Values estimated by a neural network for real and hypothetical materials.

## Ta$_{3}$Ni$_{2}$Ge (space group #227)
ML-r2SCAN results
shear modulus G: 78 GPa